{"formula": "P2RuSBr8", "sg": "P1", "xc": "ML-r2SCAN+rVV10", "E_form [eV per atom]": -0.4}
{"formula": "In", "sg": "P63/mmc", "case": "dilute limit of Y doping", "xc": "ML-r2SCAN", "enthalpy of solution from the pure element [eV]": -1.2}
{"formula": "BAsO4", "sg": "P2/c", "xc": "ML-r2SCAN+U", "shear modulus [GPa]": 58}
{"formula": "V(110) on ZrN(001) (rock salt structure)", "xc": "ML-r2SCAN+rVV10", "remark": "this method failed a lab check", "work of separation [J/m²]": 3.3}
{"formula": "amorphous Se0.49Te0.35Si0.16", "xc": "ML-r2SCAN with HSE06's shift", "remark": "a learned potential made the glass; this method failed a lab check", "predicted optical gap E_opt from Tauc extrapolation [eV]": 1.0}
{"formula": "Fe2B(101) grown on α-W(111)", "xc": "ML-r2SCAN+rVV10", "remark": "this method failed a lab check", "work of separation [J/m²]": 5.3}
{"formula": "Ti8BC7", "sg": "Fm-3m", "xc": "ML-r2SCAN", "electron-phonon resistivity at 300 K [μΩ-cm]": 23}
{"formula": "InFO4·3H2O", "sg": "P63mc", "xc": "ML-r2SCAN and r2SCAN+rVV10", "high-frequency dielectric constant ε_∞": 2.4}
{"formula": "NbAg3S4", "sg": "P-43m", "case": "Sr(Ag) defect, at the allowed chemical potentials that minimize its formation energy", "xc": "ML-r2SCAN+rVV10 with HSE06 band edges", "remark": "further charges may be stable", "energy of defect formation with the Fermi level at the gap centre [eV]": 2.1}
{"formula": "ZnSe0.25Te0.75/Zn0.8125Mg0.1875S0.375Te0.625 heterojunction on InP(001)", "xc": "ML-HSE06 + SOC", "remark": "this method failed a lab check", "CBO (Zn0.8125Mg0.1875S0.375Te0.625 − ZnSe0.25Te0.75) [eV]": -0.2}
{"formula": "(110) Au5CuMn surface", "sg": "P4/mmm", "xc": "ML-r2SCAN", "surface energy [J/m²]": 1.1}
{"formula": "(201) CaY2Cu3SiSn2 surface", "sg": "P4/mbm", "xc": "ML-BEEF-vdW, on RPBE's structures", "energy of adsorption E_ad of hydrogen at the BEEF-vdW level [eV]": -0.6}
{"formula": "Ga2DyGe14", "sg": "F-43m", "xc": "ML-r2SCAN", "electron-phonon resistivity at 300 K [μΩ-cm]": 85}
{"formula": "KTa0.5Sb0.5O3/Ba0.5Pb0.5Hf0.75Ti0.25O3 on LaGaO3(001)", "xc": "an ML model of a dielectric-dependent hybrid + SOC", "remark": "this method failed a lab check", "VBO (KTa0.5Sb0.5O3 − Ba0.5Pb0.5Hf0.75Ti0.25O3) [eV]": -1.5}
{"formula": "ordered Sn1.5Ge0.5RuSe6", "sg": "Pm", "xc": "ML-r2SCAN+rVV10", "predicted energy gap [eV]": 0.4}
{"formula": "Au7Pd5Sn3AgCr", "sg": "P-3m1", "xc": "ML-r2SCAN", "electron-phonon resistivity at 300 K [μΩ-cm]": 19}
{"formula": "amorphous Si0.61Ca0.25P0.14O1.82", "xc": "ML-r2SCAN with HSE06's shift", "remark": "a learned potential made the glass; this method failed a lab check", "predicted optical gap E_opt from Tauc extrapolation [eV]": 7.0}
{"formula": "amorphous Al0.85Pb0.08Sr0.07O1.43", "xc": "ML-r2SCAN", "remark": "a learned potential made the glass", "total dielectric constant (electronic + ionic)": 10}
{"formula": "(11-24) Mo5N6 surface", "sg": "P63/mcm", "xc": "ML-r2SCAN+rVV10", "WF [eV]": 4.2}
{"formula": "amorphous Te0.55Al0.45O1.78", "xc": "ML-r2SCAN", "remark": "a learned potential made the glass", "predicted band gap including tail states [eV]": 2.7}
{"formula": "RbNa5Zr2F17", "sg": "C2/m", "xc": "ML-r2SCAN", "shear modulus [GPa]": 17}
{"formula": "Sr15La3Al4Pt4F", "sg": "Imm2", "xc": "ML-r2SCAN", "shear modulus [GPa]": 15}
{"formula": "MoCdN2", "sg": "P63mc", "case": "Cd_Mo–Mo_Cd double antisite, charge: 0", "xc": "ML-r2SCAN", "E_f (close antisite pair) [eV]": 5.7}
{"formula": "Si0.6875Ge0.3125/Si0.5Ge0.5 heterojunction on Si(110)", "xc": "ML-HSE06 + SOC", "remark": "this method failed a lab check", "VBO (Si0.6875Ge0.3125 − Si0.5Ge0.5) [eV]": -0.2}